{"compound": "RbSn2(PO4)3", "space_group": "R-3, no. 148", "system": "I-for-O substitution, growth conditions most conducive to defect formation", "method": "ML-r²SCAN with HSE06 band edges", "remark": "further charges may be stable", "E_form at the VBM (q = +1) [eV]": -0.7}
{"compound": "MgSiO3 (magnesium metasilicate)", "space_group": "P-1, no. 2", "system": "Er-for-Mg substitution, growth conditions most conducive to defect formation", "method": "ML-r²SCAN with HSE06 band edges", "remark": "further charges may be stable", "E_form at the VBM (q = +1) [eV]": -3.3}
{"compound": "NaLiSnSe3", "space_group": "I-42m, no. 121", "system": "Sn-on-Se antisite, growth conditions most conducive to defect formation", "method": "ML-r²SCAN+rVV10 with HSE06 band edges", "remark": "further charges may be stable", "E_form at the VBM (q = +1) [eV]": 1.0}
{"compound": "Be2GeSiP4", "space_group": "I-4, no. 82", "system": "interstitial H atom, growth conditions most conducive to defect formation", "method": "ML-r²SCAN with HSE06 band edges", "remark": "further charges may be stable", "E_form at the VBM (q = +1) [eV]": 1.0}
{"compound": "CaSe (calcium monoselenide)", "space_group": "Fm-3m, no. 225", "system": "Se self-interstitial, growth conditions most conducive to defect formation", "method": "ML-r²SCAN with HSE06 band edges", "remark": "further charges may be stable", "E_form at the VBM (q = +1) [eV]": 1.9}
{"compound": "Pb4ZrTi3O12 (PZT 25/75)", "space_group": "I4mm, no. 107", "system": "interstitial H atom, growth conditions most conducive to defect formation", "method": "ML-r²SCAN with HSE06 band edges", "remark": "further charges may be stable", "E_form at the VBM (q = +1) [eV]": -1.0}
{"compound": "UCl3·6H2O", "space_group": "P2/c, no. 13", "system": "Cl vacancy, growth conditions most conducive to defect formation", "method": "ML-r²SCAN with HSE06 band edges", "remark": "further charges may be stable", "E_form at the VBM (q = +1) [eV]": -0.1}
{"compound": "K2Na4Be2O5", "space_group": "P42/mnm, no. 136", "system": "Ba-for-K substitution, growth conditions most conducive to defect formation", "method": "ML-r²SCAN with HSE06 band edges", "remark": "further charges may be stable", "E_form at the VBM (q = +1) [eV]": -2.4}